According to ML-r2SCAN+rVV10 with HSE06 band edges, NdPO₄(001) [P2₁/c] with a Ti₂AlC(0001) [P6₃/mmc] overlayer (remark: this method failed a lab check; 4f levels left out) has a ΦBn of 2.27 eV. At the ML-r2SCAN+rVV10 level, PtIn31Sb32 (space group P-43m) shows a heat of formation of -0.18 eV atom⁻¹. At the ML model of the study of a defect (r2SCAN, against HSE06's band edges, with one trapped carrier's self-interaction removed) level, a Nb atom occupying a Bi lattice site in barium erbium bismuth oxide Ba₂ErBiO₆ (space group C2/m, No. 12) (remark: further charges may be stable) shows an E_form (mid-gap Fermi level, growth conditions favoring the defect) of 0.36 eV. At the ML-r2SCAN+rVV10 level, AmH₂ClO₂ (space group P2₁/m, No. 11) (T = 300 K) shows a lattice contribution to thermal conductivity in the isotopically pure limit of 3.3 W m-1 K-1. At the ML-r2SCAN level, the zinc manganese telluride ZnMnTe₂ (space group I4̄2d, No. 122) shows a bulk elastic modulus of 45.3 GPa. At the ML-r2SCAN+rVV10 level, bilayer B2S2O9 (remark: this method failed a lab check) shows a work of separation W_sep of 0.239 J/m². At the ML-r2SCAN level, Ac2O2(CN2) (space group P-3m1) shows a high-frequency relative permittivity of 3.73. According to ML-HSE06, an Al atom occupying a Be lattice site in mercury beryllium sulfide HgBeS₂ (space group Pna2₁, No. 33) (remark: further charges may be stable) has a (+/0) charge transition level above the VBM of 2.58 eV. At the ML-r2SCAN level, Ni₆Cu₆CrMnMg₂ (space group P4/mmm, No. 123) shows a rigidity modulus of 67 GPa. At the ML-r2SCAN+rVV10 with HSE06 band edges level, the KAgO(101) [I4/mmm]/CuInSe₂(110) [I4̄2d] heterointerface, coincidence cell 2 shows an Ev(film) - Ev(substrate) of -0.54 eV. At the ML-HSE06+SOC level, In0.9375Ga0.0625P/InAs0.3125P0.6875 on In0.8125Ga0.1875P(110) (remark: this method failed a lab check) shows an Ec(second layer) - Ec(first layer) of -0.12 eV. According to ML-HSE06+SOC, In₀.₆₈₇₅Al₀.₃₁₂₅As₀.₇₅Sb₀.₂₅/InSb, strained to GaSb (001) (remark: this method failed a lab check) has an Ec(second layer) - Ec(first layer) of 0.31 eV. According to ML-r2SCAN with HSE06 band edges, an Al atom occupying a C lattice site in antifluorite Be₂C (remark: further charges may be stable) has a (0/-) charge transition level above the VBM of 1.38 eV. At the ML-r2SCAN level, K3LiPa2S6 (space group C2/m) (remark: without LO-TO splitting) shows a maximum zone-center phonon frequency (no LO-TO splitting) of 310 1/cm. At the ML-r2SCAN level, the strontium yttrium copper oxide Sr₄Y₂Cu₆O₁₃ (space group Pmmm, No. 47) (remark: without LO-TO splitting) shows a maximum zone-center phonon frequency (no LO-TO splitting) of 647 1/cm. At the ML-r2SCAN+rVV10 level, Si₅₂S₄₈ glass (remark: a learned potential made the glass) shows a Young's modulus of 32.9 GPa.